Estimated by a model fitted to DFT

| Crystal | Symmetry | System | Theory | Result |
|---|---|---|---|---|
| LaAlO3 | R-3c | interstitial S diffusion, rhombohedral, charge +2 | ML-predicted HSE06 | energy barrier for diffusion (excluding formation) 1.71 eV |
| monoclinic ZrO2 | - | Al atom at an interstitial site carrying total charge +3 | estimated HSE06 | hopping barrier for long-range diffusion 2.17 eV |
| TiN | Fm-3m | gallium migration by the vacancy mechanism, rock-salt, on N's site, paired with a vacancy of N | surrogate r2SCAN | energy barrier for diffusion (excluding formation) 3.45 eV |
| ZnO | - | vacancy-mediated Fe_Zn (V_Zn partner) in charge state -1, wurtzite | estimated r2SCAN | migration barrier 1.08 eV |
| SiGe, ordered as zinc blende (the real alloy is random) | - | 0 state of Al(i) | ML-r2SCAN | kinetic barrier to long-range diffusion 1.4 eV |
| bulk 2H-MoS2 | - | diffusing I interstitials with charge +3 | ML-r2SCAN | migration barrier 1.22 eV |
| BAs | F-43m | Ti on the B site paired with a B vacancy, q = +2, zinc-blende | ML-predicted r2SCAN | migration barrier 3.99 eV |
| C54 TiSi2 | - | Br on Ti moving with a neighbouring V_Ti | ML-r2SCAN | diffusion barrier 3.84 eV |
| SiC | - | Ni on the C site paired with a C vacancy, q = 0, 3C | ML-estimated r2SCAN | energy barrier for diffusion (excluding formation) 5.04 eV |
| ZnSe | F-43m | vacancy-mediated S diffusion, zinc-blende, on Se's site, paired with a vacancy of Se, charge +2 | surrogate r2SCAN | activation energy for migration 1.43 eV |
| GeO2 | P3121 | interstitial manganese diffusion, α-quartz, charge 0 | surrogate r2SCAN | migration barrier 0.37 eV |
| bulk 2H-WSe2 | - | Ti on interstitial sites carrying total charge +1 | ML-estimated HSE06 | migration enthalpy 1.65 eV |
| zinc-blende GaSb | - | mobile interstitial Ta in charge state +3 | ML-estimated r2SCAN | migration barrier 1.45 eV |
| β-Ga2O3 | - | Sb_i in charge state -1 | ML-estimated r2SCAN | migration energy 0.76 eV |
| Y3Al5O12 | Ia-3d | migration of interstitial Ga, garnet, charge +3 | ML-estimated r2SCAN | kinetic barrier to long-range diffusion 0.83 eV |
| TaC | - | Li on the C site paired with a C vacancy, rock-salt | surrogate r2SCAN | diffusion barrier 3.99 eV |
| MgO | - | Mg-site Ti with an adjacent Mg vacancy [-2], rock-salt | ML-r2SCAN | migration barrier 2.54 eV |
| wurtzite GaN | - | substitutional Zr on the Ga sublattice diffusing with a Ga vacancy carrying total charge -2 | surrogate r2SCAN | migration barrier 2.37 eV |
| NiSi2 | - | Ni-site H with an adjacent Ni vacancy, fluorite-type | ML-r2SCAN | rate-limiting migration barrier 1.93 eV |
| Ni | Fm-3m | vacancy-mediated As diffusion, fcc, on Ni's site, paired with a vacancy of Ni | estimated r2SCAN | migration barrier 1.21 eV |
| Si2N2O | Cmc21 | interstitial Ti [0], orthorhombic | estimated HSE06 | migration barrier 0.7 eV |
| SnO | - | W on interstitial sites in charge state +6, tetragonal | estimated r2SCAN | kinetic barrier to long-range diffusion 1.59 eV |
| WS2 | P63/mmc | Ta on interstitial sites, q = +2, bulk 2H | estimated r2SCAN | hopping barrier for long-range diffusion 1.53 eV |
| silicon | - | Nb on the Si site paired with a Si vacancy in the -1 charge state | estimated r2SCAN | migration enthalpy 2.11 eV |
| Pt | Fm-3m | Re migration by the vacancy mechanism, fcc, on Pt's site, paired with a vacancy of Pt | ML-estimated r2SCAN | hopping barrier for long-range diffusion 1.67 eV |
| HfSiO4 | I41/amd | Fe migration by the interstitial mechanism, zircon-type, charge +1 | ML-estimated HSE06 | migration barrier 0.51 eV |
| C | Fd-3m | oxygen migration by the interstitial mechanism, diamond-cubic, charge +2 | surrogate HSE06 | energy barrier for diffusion (excluding formation) 4.27 eV |
| LiTaO3 | - | Al(i)(+1), rhombohedral | ML-estimated r2SCAN | migration energy 1.55 eV |
| La2O3 | - | +5 state of diffusing Ta interstitials, hexagonal | ML-r2SCAN | migration barrier 1.94 eV |
| Cu2O | Pn-3m | Si migration by the interstitial mechanism, cuprite, charge +2 | estimated r2SCAN | migration barrier 0.78 eV |
| TiO2 | I41/amd | migration of interstitial H, anatase, charge -1 | estimated HSE06 | energy barrier for diffusion (excluding formation) 0.71 eV |
| In2O3 | - | +2 state of Sn_i, bixbyite | estimated HSE06 | migration barrier 1.37 eV |